Rough figures, taken from calculations and perturbed at random

At the approximate HSE06 level, an O vacancy defect adjacent to a substitutional Ba impurity at the Hf site in baddeleyite-type HfO2 (remark: the host may rearrange around Ba_Hf(0)) shows a binding energy of the complex (neutral pair from neutral constituents, energy released on pairing) of 7.48 eV.
According to approximate HSE06, an O vacancy defect adjacent to a substitutional Y impurity at the Al site in α-Al2O3 (R-3c) has a binding energy of the complex (neutral pair from neutral constituents, energy released on pairing) of 0.73 eV.
According to approximate HSE06, a substitutional Mg impurity at the Hf site adjacent to a substitutional Ga impurity at the Hf site in ordered Hf0.5Zr0.5O2 (Pc) (an ordered alloy) (remark: the host may rearrange around Ga_Hf–Mg_Hf(+2); the host may rearrange around Ga_Hf(+1); the host may rearrange around Mg_Hf(+1); a lower state of Mg_Hf(+1) may be missing) has a binding energy of the complex (Ga(Hf)^+ + Mg(Hf)^+ → (Ga(Hf)–Mg(Hf))^2+, energy released on pairing) of 1.2 eV.